Estimates for ideal, clean interfaces

{"compound": "hexagonal La(0001)/LaMg2(111)", "method": "ML-predicted r²SCAN+rVV10", "ideal work of separation (W_sep) [J/m^2]": 1.96}
{"compound": "Pd(001) on LiTaO3(11−20) (lithium niobate structure)", "method": "ML-predicted r²SCAN+rVV10", "remark": "this method failed a lab check: a work of adhesion's change between two substrates", "separation work [J/m^2]": 1.12}
{"compound": "Cr2AlC(0001)/tetragonal MoO2(100)", "method": "ML-predicted r²SCAN+rVV10", "ideal work of separation (W_sep) [J/m^2]": 3.59}
{"compound": "I41md NbP(101) on P-1 In4Sn3O12(001)", "method": "ML-predicted r²SCAN+rVV10", "remark": "this method failed a lab check: work of separation", "ideal work of separation (W_sep) [J/m^2]": 2.22}
{"compound": "Ti(10-10)/PbCl2(001)", "method": "ML-predicted r²SCAN+rVV10", "remark": "this method failed a lab check: work of separation", "ideal work of separation (W_sep) [J/m^2]": 1.84}
{"compound": "SrHg(110)/Sr3Sn2O7(100)", "method": "ML-predicted r²SCAN+rVV10", "remark": "this method failed a lab check: work of separation", "ideal work of separation (W_sep) [J/m^2]": 0.7}
{"compound": "Ti2GaC(0001)/WSi2(110)", "method": "ML-predicted r²SCAN+rVV10", "ideal work of separation (W_sep) [J/m^2]": 5}
{"compound": "P(010)/cubic LaAlO3(110)", "method": "ML-predicted r²SCAN+rVV10", "ideal work of separation (W_sep) [J/m^2]": 0.4}
{"compound": "Cr(111)/AgAlTe2(110)", "method": "ML-predicted r²SCAN+rVV10", "remark": "this method failed a lab check: work of separation", "ideal work of separation (W_sep) [J/m^2]": 1.83}
{"compound": "Ce(001) on TiO2-ended SrTiO3(001) (cubic perovskite structure)", "method": "ML-predicted r²SCAN+rVV10", "remark": "this method failed a lab check: a work of adhesion's change between two substrates", "separation work [J/m^2]": 2.46}
{"compound": "Pnma SnS(100) on C2/c VS4(11-1)", "method": "ML-predicted r²SCAN+rVV10", "ideal work of separation (W_sep) [J/m^2]": 0.31}
{"compound": "Nb(100)/monoclinic ZrO2(11-1)", "method": "ML-predicted r²SCAN+rVV10", "remark": "this method failed a lab check: work of separation", "ideal work of separation (W_sep) [J/m^2]": 2.34}
{"compound": "I4/mcm CoSn2(110) on Pm-3m YbIn(100)", "method": "ML-predicted r²SCAN+rVV10", "ideal work of separation (W_sep) [J/m^2]": 2.12}
{"compound": "Ce(001) in contact with monazite-structured LaPO4(010)", "method": "ML-predicted r²SCAN+rVV10", "remark": "this method failed a lab check: a work of adhesion's change between two substrates", "separation work [J/m^2]": 0.88}
{"compound": "I4/m Nb5Se4(110) on P4/mmm MnPt(110)", "method": "ML-predicted r²SCAN+rVV10", "ideal work of separation (W_sep) [J/m^2]": 1.92}
{"compound": "TiC(100)/CoF2(101)", "method": "ML-predicted r²SCAN+rVV10", "remark": "this method failed a lab check: work of separation", "ideal work of separation (W_sep) [J/m^2]": 1.13}
{"compound": "VB(010)/MnO2(110)", "method": "ML-predicted r²SCAN+rVV10", "remark": "this method failed a lab check: work of separation", "ideal work of separation (W_sep) [J/m^2]": 3.87}
{"compound": "Y5Si3(10-10)/YZn(110)", "method": "ML-predicted r²SCAN+rVV10", "ideal work of separation (W_sep) [J/m^2]": 2.51}
{"compound": "Na2O(110)/orthorhombic perovskite BaTiO3(100)", "method": "ML-predicted r²SCAN+rVV10", "ideal work of separation (W_sep) [J/m^2]": 1.66}
{"compound": "NiAs(10-11)/NiTe2(0001)", "method": "ML-predicted r²SCAN+rVV10", "ideal work of separation (W_sep) [J/m^2]": 1.28}
{"compound": "Au(100)/Rb2PtC2(11-20)", "method": "ML-predicted r²SCAN+rVV10", "remark": "this method failed a lab check: work of separation", "ideal work of separation (W_sep) [J/m^2]": 1.16}
{"compound": "YNi2(100)/CaO2H2(0001)", "method": "ML-predicted r²SCAN+rVV10", "remark": "this method failed a lab check: work of separation", "ideal work of separation (W_sep) [J/m^2]": 1.07}
{"compound": "RuAl(110) on LaPO4(001) (monazite structure)", "method": "ML-predicted r²SCAN+rVV10", "remark": "this method failed a lab check: a work of adhesion's change between two substrates", "separation work [J/m^2]": 0.92}
{"compound": "TaB2(10-12)/Sb2Te3(0001)", "method": "ML-predicted r²SCAN+rVV10", "remark": "this method failed a lab check: work of separation", "ideal work of separation (W_sep) [J/m^2]": 1.64}
{"compound": "monoclinic HfO2(111)/AlInAs2(100) [zincblende (110)]", "method": "ML-predicted r²SCAN+rVV10", "ideal work of separation (W_sep) [J/m^2]": 1.24}
{"compound": "Sr(111) in contact with FeSi-structured RhSi(001)", "method": "ML-predicted r²SCAN+rVV10", "remark": "this method has passed no lab check, and failed one on pairs that react", "separation work [J/m^2]": 1.97}
{"compound": "TiO2(101) (I41/amd)/ZnGa2O4(111)", "method": "ML-predicted r²SCAN+rVV10", "ideal work of separation (W_sep) [J/m^2]": 1.43}
{"compound": "LiGa(111)/Ta2C(01-11)", "method": "ML-predicted r²SCAN+rVV10", "ideal work of separation (W_sep) [J/m^2]": 2}
{"compound": "Sb2Se3(100)/InS(100)", "method": "ML-predicted r²SCAN+rVV10", "ideal work of separation (W_sep) [J/m^2]": 0.25}
{"compound": "MgPd(110)/hexagonal BN(0001)", "method": "ML-predicted r²SCAN+rVV10", "remark": "this method failed a lab check: work of separation", "ideal work of separation (W_sep) [J/m^2]": 0.37}
{"compound": "Fm-3m MgO(100) on Pa-3 MgSe2(100)", "method": "ML-predicted r²SCAN+rVV10", "ideal work of separation (W_sep) [J/m^2]": 0.4}
{"compound": "Fm-3m NbC(100) on R-3m SrZrN2(10-14)", "method": "ML-predicted r²SCAN+rVV10", "remark": "this method failed a lab check: work of separation", "ideal work of separation (W_sep) [J/m^2]": 1.13}